Provenance: each value below was estimated by a machine-learned model emulating the named method, and none was calculated or measured. Some random noise has been added.

For a complex of a single Hf atom replacing Si and a substitutional In atom at nearest-neighbour separation in silicon (remark: all defects neutral), ML-estimated HSE06 gives the binding energy as 0.7 eV.
We report the ML-estimated HSE06 binding energy (neutral pair relative to its separate neutral parts, positive if bound) for the first-neighbour pair formed by Cu substituting for Ge and the Br_Ge substitutional defect in SiGe, ordered as zinc blende (the real alloy is random) as 2.0 eV.
With the ML-estimated HSE06 functional, the defect-defect binding energy for B on the Si sublattice immediately neighbouring substitutional Ni on the Si site in SiGe (remark: all defects neutral) works out to 0.0 eV.
ML-estimated HSE06 puts the total vacancy-dopant binding energy for a single C2Al2V defect in silicon (remark: all defects neutral) at 2.7 eV.
System: the complex formed when Li at an interstitial site joins a monovacancy with three B substituted in its first shell in Si; functional: ML-estimated HSE06; incremental binding energy (separate cluster and interstitial minus the combined complex, all neutral): 2.2 eV.
We report the ML-estimated HSE06 sequential binding energy (energy with which the preformed neutral cluster holds one further neutral interstitial) for interstitial Ni bound to a vacancy decorated with three In on adjacent substitutional sites in Si as 1.3 eV.
With ML-estimated HSE06, the neutral-state binding energy for silicon containing Ca at a site normally held by Si and a single Te atom replacing Si as nearest neighbours is 2.3 eV.
Using ML-estimated HSE06, we find that the binding energy (neutral pair relative to its separate neutral parts, positive if bound) for the P_Ge substitutional defect paired with Cr substituting for Si at nearest-neighbour distance in SiGe, ordered as zinc blende (the real alloy is random) is 1.7 eV.
The ML-estimated HSE06 prediction for the pair stabilization energy (energy saved by combining two neutral defects into a neutral complex) of Pd occupying one Si site next to the Na_Ge substitutional defect in SiGe (F-43m) is about 2.0 eV.
Turning to a defect pair in Si (Fd-3m) with a substitutional W atom next to Au at a site normally held by Si, the ML-estimated HSE06 neutral-pair binding energy (positive when the pair is more stable than its separate neutral parts) amounts to 0.5 eV.
